| crystal | method | remark | static dielectric constant |
|---|---|---|---|
| glassy Sb$_{19}$P$_{12}$Te$_{69}$ (at.%) | ML-r2SCAN | a learned potential made the glass | 40 |